Estimates, from a fitted model

For each compound: ML-estimated refractive index n; ML-estimated bulk modulus K [gigapascals]; ML-estimated E_g [eV]
Gd₅Y₁₁S₂₄, 2.62, 78, 2.24
GdTaP₂O₉, 1.79, 78, 4.95
SrMgNi(AsSe4)2 (P-1), 2.99, 34.5, 1.13
RbZn₀.₂₅Mn₀.₇₅F₃, 1.48, 69, 6.59
SrIn₂Se₄, 2.47, 32.5, 2.38
ZnSO₄.₇₅Si₀.₂₅H₂, 1.63, 47.9, 6.37
K₂CaSiTe₄, 2.43, 18.8, 2.01
Sr₂ZnN₂(H₂O₅)₂ (P-1, triclinic), 1.66, 43.3, 4.14
NaLaZnSeO6, 1.84, 97, 4.00
Sm₂B₅F₂₁ (P4₁2₁2, tetragonal), 1.34, 26.1, 10.56
Rb₉In₃Si₁₂O₃₂F₂, 1.58, 63, 5.84
Nb₀.₄₄Ta₀.₅₆BO₄, 2.22, 278, 4.51
CaTePb₂O₆, 2.23, 104, 2.88
HoTaGeO₆, 2.06, 180, 4.46
LaAgO₂, 2.09, 94, 3.60
Cd4P2O (I4/mmm), 3.57, 68, 0.91
Mg₂P₂Ag₄CO₇, 1.92, 67, 3.25
Cu₂Sn₃P₄O₁₈, 1.73, 103, 3.12
Sc₂BaZnO₅, 2.04, 133, 4.57
CdInBiTe₄, 4.15, 27.9, 0.65
K₂CuI₄, 1.93, 12.0, 1.75
HSeC, 2.06, 10.4, 2.73
Ba₀.₈₇₂Ca₀.₉₈₃Sr₀.₁₄₇C₁.₃Si₀.₇O₆, 1.66, 68, 6.51
FeBiSCl₄, 2.17, 20.0, 1.90
Li3ReS5, 2.44, 24.6, 1.81
BeSiBHO₅, 1.61, 95, 8.19
BaCa2P2, 2.69, 39.3, 2.16
Cu₂CdBr₄, 2.02, 21.1, 2.96
BaCo₂Fe(PO₄)₃, 1.82, 97, 2.18
K₃FeO₈, 1.75, 34.0, 1.96
Na₃Al₂Ag₃F₁₂, 1.45, 61, 4.91
CdBiO(PO₄), 1.97, 75, 3.72